Neural-network predictions:

Q: What does ML-r2SCAN+rVV10 give for the (011) surface of Ti6InAl5 (space group Immm)?
A: The surface energy is 2.1 J m⁻².